Estimated by a model fitted to DFT

Cu3Au(111) on TiO2(001) (anatase structure)
functional: ML-predicted r2SCAN+rVV10
remark: this method failed a lab check: a work of adhesion's change between two substrates
ideal work of separation: 1.01 J/m2

Pm-3m TiRu(111) on P63mc ZnS(0001)B
functional: ML-predicted r2SCAN+rVV10
remark: this method failed a lab check: work of separation
ideal work of separation: 2.61 J/m2

P4/nmm LaOF(100)/P4$_2$/nmc HfO$_2$(100) junction
functional: ML-predicted r2SCAN+rVV10
ideal work of separation: 1.5 J/m2

Zn(0001) on top of Nb$_2$O$_5$(110) (B-type pentoxide type)
functional: ML-predicted r2SCAN+rVV10
remark: this method failed a lab check: a work of adhesion's change between two substrates
ideal work of separation: 0.68 J/m2

Pnma BiF$_3$(101)/Ibam Ba$_2$ZnSb$_2$(011) junction
functional: ML-predicted r2SCAN+rVV10
ideal work of separation: 0.99 J/m2

Ir(111) on top of SrO-terminated SrTiO$_3$(001) (cubic perovskite type)
functional: ML-predicted r2SCAN+rVV10
remark: this method failed a lab check: a work of adhesion's change between two substrates
ideal work of separation: 0.96 J/m2

Im$\bar{3}$m K(100)/C2/m CoGe(100) junction
functional: ML-predicted r2SCAN+rVV10
ideal work of separation: 1.28 J/m2

I$\bar{4}$ Ni$_3$P(100)/Fm$\bar{3}$m VH$_2$(110) junction
functional: ML-predicted r2SCAN+rVV10
ideal work of separation: 3.18 J/m2

I4$_1$md NbAs(101)/Pnma TcP$_3$(100) junction
functional: ML-predicted r2SCAN+rVV10
remark: this method failed a lab check: work of separation
ideal work of separation: 2.24 J/m2

Fm$\bar{3}$m HoTe(100)/Pmn2$_1$ Ag$_3$PS$_4$(100) junction
functional: ML-predicted r2SCAN+rVV10
remark: this method failed a lab check: work of separation
ideal work of separation: 1.02 J/m2

I4$_1$md TaAs(103)/Ibam Ti$_6$Ge$_5$(010) junction
functional: ML-predicted r2SCAN+rVV10
ideal work of separation: 2.54 J/m2

Fm-3m Li2O(111) on P-3m1 SnS2(0001)
functional: ML-predicted r2SCAN+rVV10
ideal work of separation: 0.34 J/m2